Compound	Space group	Functional	Remark	top zone-centre optical mode [cm^-1]
monoclinic Lu3ScIn4Bi8O24	C2	ML-r²SCAN	without LO-TO splitting	650